Throughout this document, values are a machine-learned model's estimates of what the named functional would produce, not calculations or measurements. Some random noise has been added.

Checked the ML-estimated r2SCAN solute segregation energy (energy with the dopant at its preferred interface site less that with it in the semiconductor) for a single vanadium interstitial located at the SiGe (100)/amorphous Al0.9Mg0.1O1.45 boundary (remark: an idealized interface; a learned potential made the glass) and got -2.4 eV.
As for a single Cu interstitial located at the Si (100)/Pt2Sn3 boundary (remark: an idealized interface), the segregation energy (minimum dopant energy over interface sites minus its energy within the semiconductor) with ML-estimated r2SCAN comes out at -1.41 eV.
For a system consisting of the RhO2/Si (110) heterointerface hosting Zr at an interstitial site (remark: an idealized interface), the ML-estimated r2SCAN segregation energy (energy change on moving the dopant from inside the semiconductor to its most stable interface site) is -2.74 eV.
According to ML-estimated r2SCAN, the dopant segregation energy (positive if the dopant prefers the semiconductor interior to every interface site) for substitutional Al located at the Ge (100)/amorphous Lu2O3 boundary (remark: an idealized interface; a learned potential made the glass) equals -1.93 eV.
Method: ML-estimated r2SCAN; property: segregation energy per dopant atom; structure: N at an interstitial site at the interface between Cr3Ga and Si (110) (remark: an idealized interface); value: -2.0 eV.
We report the ML-estimated r2SCAN segregation energy (final minus initial energy as the dopant leaves the semiconductor interior for the best interface site) for MoSi2 (MoSi2 type) on Ge (110) with interstitial vanadium at the interface (remark: an idealized interface) as -1.9 eV.
Based on ML-estimated r2SCAN, the bulk-to-interface segregation energy for an interstitial Zr atom at the plane of contact between Zn and Si (110) (remark: an idealized interface) is estimated at about -2.13 eV.
The segregation energy (negative when the best interface site is more stable than a site inside the semiconductor) that ML-estimated r2SCAN assigns to one Li atom in an interstitial position placed at the WGe2-on-Si (111) interface (remark: an idealized interface) is 0.1 eV.
